Estimates, from a fitted model

# ML-estimated enthalpy of formation [eV/atom]; ML-estimated shear modulus [GPa]; ML-estimated bulk modulus [gigapascals]; ML-estimated Debye temperature [K]; ML-estimated total thermal conductivity [W/(cm K)]
Na2ZrS3 is -1.70 26.0 40.6 320 0.0197
NbPt4 is -0.48 101 261 270 0.244
ZnO0.2S0.8 is -1.15 34.3 86 340 0.058
Tl(AgTe)2 is -0.16 10.1 32.6 110 0.0489
Hf2Ga2Fe15 is -0.17 70 146 380 0.128
KC3 is 0.11 12.7 26.6 280 0.128
SnP2 is -0.13 34.2 52 310 0.150
K3WO3N is -1.79 12.9 28.8 230 0.0130
SrZn5O6 is -2.00 37.7 114 380 0.0463
TbAl8Cr4 is -0.26 77 108 510 0.062
BaCu2O3 is -1.53 38.9 77 320 0.0397
PdIn2 [P6/mmm] is -0.48 29.8 94 220 0.82
Sr3P2 is -1.20 21.4 41.6 260 0.0177
GdIO is -2.96 23.6 38.1 200 0.0273
Eu4ZrSb2O13 is -3.00 78 160 440 0.0387
Cd2Au is -0.15 18.9 74 170 0.98